Al0.9375Ga0.0625As0.5P0.5/AlAs0.5625P0.4375 on GaAs(001) by ML-HSE06+SOC (remark: this method failed a lab check) → CBO (AlAs₀.₅₆₂₅P₀.₄₃₇₅ − Al₀.₉₃₇₅Ga₀.₀₆₂₅As₀.₅P₀.₅) -0.01 eV
GaAs0.125P0.875/Al0.9375Ga0.0625P on Al0.3125Ga0.6875P(001) by ML-HSE06+SOC (remark: this method failed a lab check) → CBO (Al₀.₉₃₇₅Ga₀.₀₆₂₅P − GaAs₀.₁₂₅P₀.₈₇₅) -0.57 eV
In0.625Ga0.375As/Si0.46875Ge0.53125 on GaAs(110) by ML-HSE06+SOC (remark: this method failed a lab check) → CBO (Si₀.₄₆₈₇₅Ge₀.₅₃₁₂₅ − In₀.₆₂₅Ga₀.₃₇₅As) 0.28 eV
AlP0.9375Sb0.0625/Al0.5625Ga0.4375As0.6875P0.3125 on GaAs(001) by ML-HSE06+SOC (remark: this method failed a lab check) → CBO (Al₀.₅₆₂₅Ga₀.₄₃₇₅As₀.₆₈₇₅P₀.₃₁₂₅ − AlP₀.₉₃₇₅Sb₀.₀₆₂₅) 0.49 eV